Estimates, from a fitted model

For each compound: ML-estimated forbidden gap [eV]; ML-estimated Debye temperature [K]; ML-estimated volume per atom [Å³]
CsLaHgRh₄Se₉: 0.71, 200, 23.0
AgInSiTe₄: 1.3, 170, 31.2
B₀.₉₉Ga₀.₀₁P: 2.2, 950, 11.87
CaIn₀.₈Ga₀.₂AlSe₄ [P4/nbm, tetragonal]: 2.7, 220, 26.2
RbLi₆BiP₂: 1.0, 300, 20.2
NaSiBiS4: 2.0, 230, 23.8
AgAl5S8 [P-42m]: 3.4, 340, 21.2
Cu₆S₅Br₂: 1.4, 240, 18.39
Mn₀.₅Zn₀.₅GeO₂ [Pna2₁, orthorhombic]: 2.6, 350, 14.46
Zn₂GaCuSe₄: 1.8, 270, 22.2
NaInBHP₂Se₉: 2.3, 180, 24.3
Cu₁.₉₂O₀.₉N₀.₁₆₅₆S₀.₀₁₄₄: 2.3, 220, 13.09
BaGa4Te7: 1.5, 180, 32.4
LiLaS₂: 3.1, 310, 21.9
Zn₅.₅₂GaSn₀.₄₈O₈: 3.0, 430, 11.76
Ga₀.₆₉In₀.₃₁P: 2.2, 390, 21.8
ScTaO₄: 5.1, 510, 11.54
CdOSZn: 2.5, 280, 17.62
Tl4Cu3Bi9S17: 0.66, 180, 24.8
Sr₀.₉₆Nd₂Cu₀.₀₄Ge₃O₁₀: 4.3, 400, 14.03
BiCo₀.₉₉Ni₀.₀₁O₃: 1.7, 290, 13.02
CsK₅Se₃: 2.3, 170, 38.8
NaCd₃.₈₄Hg₀.₁₆Ga₅S₁₂: 3.0, 250, 22.9
BaAg₂Sn₀.₉Si₀.₁S₄: 1.8, 190, 24.6